Calculated results with some random noise added

Calculations on a Sc_Ga-Fe_Ga pair in GaN with approximate hybrid DFT (HSE06) yield a trap level Et − Ev (0/+) of 0.24 eV. Calculations on a Sr_La-F_O pair in rhombohedral LaAlO3 with approximate hybrid DFT (HSE06) yield a pairing energy (isolated defects minus complex) for (F_O–Sr_La)^0 formed from F_O^+ + Sr_La^- of 0.63 eV. Calculations on Ca_Al in corundum (Al2O3) with approximate hybrid DFT (HSE06) yield a trap level Et − Ev (-/0) of 0.47 eV. With approximate hybrid DFT (HSE06), we obtain for a Mg_Ti-F_O pair in tetragonal SrTiO3 [I4/mcm, #140] (remark: sensitive to the host's soft mode; the perfect host can distort, which the reference lacks; the host may rearrange around F_O–Mg_Ti(+1)) a trap depth Ec − Et (-/+) of 2.77 eV. Calculations on a Hf_Al-Ca_Al pair in AlN with approximate hybrid DFT (HSE06) yield a pairing energy (isolated defects minus complex) for neutral defects of 4.59 eV. Calculations on Mg on Si's site next to N on O's site in alpha-quartz SiO2 [P3221] with approximate hybrid DFT (HSE06) (remark: Mg_Si–N_O can rearrange into a lower defect) yield a pairing energy (isolated defects minus complex) for (Mg_Si–N_O)^- formed from Mg_Si^- + N_O^0 of 1.41 eV. With approximate hybrid DFT (HSE06), we obtain for a V_As-Zn_Ga pair in GaAs (remark: the host may rearrange around Zn_Ga–v_As(-2); v_As can rearrange into a lower defect) a pairing energy (isolated defects minus complex) for n-type limit, EF = Ec of 0.06 eV. Calculations on C on Si's site next to interstitial Cu in diamond cubic Si [Fd-3m] with approximate hybrid DFT (HSE06) (remark: the host may rearrange around C_Si–Cu_i(-1)) yield a trap level Et − Ev (-/+) of 1.1 eV. Calculations on migration of the antimony interstitial in ordered ferroelectric HfZrO4 [Pc, #7] (net charge +5) with approximate hybrid DFT (HSE06) (remark: The r2SCAN search in the smaller supercell gave a path whose top lies 0.3 eV above this path's highest saddle in that same cell; In r2SCAN the search met a form with two or more host atoms on other elements' sites, 2.4 eV under the path's top) yield an E_mig within the (0 1 0) plane of 2.8 eV. With approximate hybrid DFT (HSE06), we obtain for an O_i-Al_Ge pair in Ge a pairing energy (isolated defects minus complex) for EF = Ev + Eg/2 of 0.59 eV. With approximate hybrid DFT (HSE06), we obtain for Mg on Si's site in beta-Si3N4 [P63/m] a trap depth Ec − Et (-/0) of 5.32 eV. With approximate hybrid DFT (HSE06), we obtain for an Y_Ge-Si_Ge pair in hexagonal GeO2 (remark: Si_Ge–Y_Ge can rearrange into a lower defect; the host may rearrange around Si_Ge–Y_Ge(+1); Y_Ge can rearrange into a lower defect; the host may rearrange around Y_Ge(+1)) a pairing energy (isolated defects minus complex) for (Si_Ge–Y_Ge)^+ formed from Si_Ge^0 + Y_Ge^+ of 0.29 eV. Calculations on a Mg_Ga-Hf_Ga pair in β-Ga2O3 [C2/m, #12] with approximate hybrid DFT (HSE06) yield a pairing energy (isolated defects minus complex) for Fermi level at the host's own trapped hole's level of 0.28 eV. Calculations on a Mo_In-Hf_In pair in bixbyite In2O3 with approximate hybrid DFT (HSE06) yield a pairing energy (isolated defects minus complex) for (Hf_In–Mo_In)^2+ formed from Hf_In^+ + Mo_In^+ of -0.41 eV. With approximate hybrid DFT (HSE06), we obtain for a S_P-Be_In pair in InP a pairing energy (isolated defects minus complex) for EF = Ev + Eg/2 of 0.75 eV. With approximate DFT (r2SCAN), we obtain for As migration by the interstitial mechanism in BN [F-43m] (zinc-blende, charge -1) a 3D migration barrier of 6.44 eV. With approximate hybrid DFT (HSE06), we obtain for a N_O-Al_La pair in A-La2O3 a pairing energy (isolated defects minus complex) for EF = Ev + Eg/2 of 0.11 eV. With approximate hybrid DFT (HSE06), we obtain for a V_O-K_Sn pair in tetragonal SnO (remark: at or just beyond a band edge in HSE06) a trap level Et − Ev (-/+) of 0.91 eV. Calculations on a vacancy of Be next to a vacancy of O in wurtzite BeO [P63mc] with approximate hybrid DFT (HSE06) yield a trap level Et − Ev (+/2+) of 0.54 eV. Calculations on a V_C-Si_C pair in 4H-SiC with approximate hybrid DFT (HSE06) (remark: Si_C–v_C can rearrange into a lower defect) yield a trap level Et − Ev (0/+) of 1.71 eV. Calculations on a Si_Ga-Al_Ga pair in monoclinic InGaZnO4 [P2/m, #10] (an ordered alloy) with approximate hybrid DFT (HSE06) yield a pairing energy (isolated defects minus complex) for p-type limit, EF = Ev of 0.1 eV. With approximate hybrid DFT (HSE06), we obtain for a Ti_Hf-Si_Hf pair in zircon-type HfSiO4 (remark: Si_Hf–Ti_Hf(-4) may not be converged) a pairing energy (isolated defects minus complex) for (Si_Hf–Ti_Hf)^4- formed from Si_Hf^2- + Ti_Hf^2- of -0.58 eV. With approximate DFT (r2SCAN), we obtain for migration of the Mn_Ta–V_Ta pair in bcc Ta [Im-3m, #229] a 3D migration barrier of 1.17 eV. With approximate hybrid DFT (HSE06), we obtain for a Se_S-Nb_Mo pair in 2H-MoS2 [P6_3/mmc, #194] a pairing energy (isolated defects minus complex) for neutral defects of 0.29 eV. Calculations on Ta migration by the vacancy mechanism in HfO2 [Pca21] (polar orthorhombic, on Hf's site, paired with a vacancy of Hf, charge -3) with approximate DFT (r2SCAN) yield an energy barrier for migration along [0 0 1] of 2.7 eV. Calculations on a H_i-V_Te pair in CdTe with approximate hybrid DFT (HSE06) yield a trap level Et − Ev (+/3+) of -0.28 eV. With approximate hybrid DFT (HSE06), we obtain for a Hf_Zr-F_O pair in m-ZrO2 a pairing energy (isolated defects minus complex) for EF = Ev + Eg/2 of 0.42 eV. Calculations on migration of the sodium interstitial in ordered zinc blende InGaAs2 [P-4m2, #115] (singly positive) with approximate hybrid DFT (HSE06) yield an E_mig within the (0 0 1) plane of 0.53 eV.